Neural-network predictions for real and hypothetical materials (not calculations):

Task: estimate the ML-r2SCAN result for BaLu2O4 in R3c, #161.
Answer: electronic permittivity 4.12

Task: estimate the ML-r2SCAN result for Ba16Cu15GaO24 in C2, #5.
Answer: electronic permittivity by r2SCAN 4.31

Q: What does ML-r2SCAN give for Li3DyV2O8 in P-3m1, #164?
A: The electronic permittivity is 3.39.

Task: estimate the ML-r2SCAN result for HfSn2O6 in P42/mnm, #136.
Answer: electronic permittivity by r2SCAN 4.14

Task: estimate the ML-HSE06, on the structure from r2SCAN result for BaSr7Zr4Nb2O21 in P-1.
Answer: electronic permittivity 4.09

Q: What does ML-r2SCANh give for Ce3Mg2ZnWN8 in P1?
A: The electronic permittivity is 7.75.

Task: estimate the ML-HSE06 result for In2NbO5 in Cmm2, #35.
Answer: electronic permittivity 4.99

Q: What does ML-r2SCAN give for ordered Cs2Rb2AuGaTe2.5S1.5 in P1, #1?
A: The electronic permittivity by r2SCAN is 4.26.

Task: estimate the ML-r2SCANh result for ScAsTe in P213.
Answer: electronic permittivity 17.2

Q: What does ML-r2SCAN give for K2InTaSe4 in P-42m, #111?
A: The electronic permittivity by r2SCAN is 4.66.

Q: What does ML-r2SCAN0 give for Gd2Y6Tm3Sc9O30 in P21/m, #11?
A: The electronic permittivity is 3.77.

Q: What does ML-HSE06 give for MgNi4O5 in P63/mmc?
A: The electronic permittivity is 4.49.

Task: estimate the ML-r2SCAN result for K2B12H12 in P21/c, #14.
Answer: electronic permittivity 2.54

Q: What does ML-r2SCAN give for YGeTaO6 in P312, #149?
A: The electronic permittivity by r2SCAN is 4.12.

Task: estimate the ML-HSE06 result for MnInSb2O8 in Cmmm, #65.
Answer: electronic permittivity 4.27

Task: estimate the ML-HSE06 result for Li3La4ZnSbO4Te3 in Cm, #8.
Answer: electronic permittivity 6.84